| crystal | symmetry | system | functional | isotopically pure lattice thermal conductivity [W/(m K)] |
|---|---|---|---|---|
| Ag₂CdSiS₃Se | Cm, monoclinic | T = 300 K | ML-r2SCAN+rVV10 | 0.54 |